Predictions of a model fitted to DFT (not simulated directly).

We ran ML-r2SCAN on Pr2Ta17C3 in R-3m and found that its atomic volume is 18 Å³ per atom.

We ran ML-r2SCAN on SrLa$_{5}$Ga$_{6}$ in Cmmm and found that its atomic volume is 27 Å³ per atom.

When ordered PTe$_{0.5}$S$_{3.5}$ in P2$_{1}$/c is calculated with ML-r2SCAN, the atomic volume is 26 Å³ per atom.

When Zr4Pd5Ga in P4/mmm is calculated with ML-r2SCAN, the atomic volume is 18 Å³ per atom.

We ran ML-r2SCAN on Hf3Ni4Pd8Rh3 in F-43m and found that its atomic volume is 15 Å³ per atom.

We ran ML-r2SCAN on PbAl$_{3}$O in P$\bar{3}$m1 and found that its atomic volume is 19 Å³ per atom.

We ran ML-r2SCAN on CoNi$_{6}$In in R$\bar{3}$m and found that its atomic volume is 12 Å³ per atom.

We ran ML-r²SCAN+rVV10 on BVO$_{4}$ in I4$_{1}$/amd and found that its atomic volume is 9.1 Å³ per atom.

We ran ML-r²SCAN+rVV10 on K7AsTe2 in P63/mmc and found that its atomic volume is 39 Å³ per atom.

When Au$_{3}$NbS$_{3}$Se in I4/m is calculated with ML-r²SCAN+rVV10, the atomic volume is 24 Å³ per atom.

When ordered Hg$_{0.4}$Zn$_{0.6}$Se in I$\bar{4}$m2 is calculated with ML-r²SCAN+rVV10, the atomic volume is 25 Å³ per atom.

When Mg$_{3}$Ga$_{13}$ in Amm2 is calculated with ML-r2SCAN, the atomic volume is 18 Å³ per atom.

When Cu$_{5}$Pd$_{9}$Br$_{6}$O$_{10}$ in R3m is calculated with ML-r2SCAN, the atomic volume is 16 Å³ per atom.

We ran ML-r2SCAN on Ba$_{2}$HfIr$_{4}$O$_{9}$ in P4/mmm and found that its atomic volume is 14 Å³ per atom.

When Na$_{2}$SrLa$_{6}$SnBi$_{11}$ in P6/mmm is calculated with ML-r²SCAN+rVV10, the atomic volume is 33 Å³ per atom.

When Rb$_{2}$BrClF$_{12}$ in P$\bar{6}$m2 is calculated with ML-r2SCAN, the atomic volume is 17 Å³ per atom.